Mn9Te2Cl16 in Pnnm by ML-r²SCAN+rVV10 → effective mass of electrons 3.4 m0
double perovskite lanthanum zinc titanate, substitutional Al impurity at the Ti site (Al_Ti), at the allowed chemical potentials that minimize its formation energy by ML-r²SCAN with HSE06 band edges (remark: further charges may be stable) → formation energy for EF in the middle of the band gap -0.42 eV
interface between zinc(0001) and α-MoB-structured tungsten monoboride (112) by ML-r²SCAN+rVV10 (remark: this method failed a lab check) → ideal work of separation 2.05 J m⁻²
Ga12AgPd3 in P4/mmm by ML-r²SCAN → estimated electronic band gap 0.00 eV
amorphous Al49Hf33La18 oxide by ML-r²SCAN+rVV10 (remark: a learned potential made the glass) → density ρ 6.15 g cm⁻³
Rh3IrMg4Ca16 in P1 by ML-r²SCAN → estimated electronic band gap 0.00 eV
Ga6ZnMg4Ge5N16 in P21, vacancy on the N sublattice (V_N) by ML-HSE (remark: further charges may be stable) → acceptor ionization energy (0/1−) 3.28 eV
Ga2Zn4MgCa in R-3m by ML-r²SCAN → free-carrier plasma frequency 5.96 eV
Sr2Ac2Ni2BiIrO12 in C2/c by ML-r²SCAN+U (remark: without LO-TO splitting) → highest Γ-point phonon frequency 673 cm^-1
Ca3Ba2O5 in P31c, at a temperature of 300 K by ML-r²SCAN+rVV10 → κL (isotopically pure) 2.77 W/m·K
NaBi2BaB3O9 in R3 by ML-r²SCAN → estimated electronic band gap 3.86 eV
amorphous Ga19As57Se24 (at.%) by ML-r²SCAN+rVV10 (remark: a learned potential made the glass) → elastic modulus 34.7 GPa
WS2 (tungsten(IV) sulfide) in P63/mmc, substitutional N impurity at the S site (N_S) by ML-HSE (remark: further charges may be stable) → acceptor ionization energy (0/1−) 0.15 eV
Eu on 4H-SiC(000-1) by ML-r²SCAN → interface energy 1.04 J m⁻²
(0001) Ho4BS3 surface in R-3m by ML-r²SCAN → work function φ 4.27 eV
Co3CuTe14Mo6 in P-4m2, (113) surface by ML-RPBE → RPBE-calculated carbon adsorption energy ΔE_C* 3.37 eV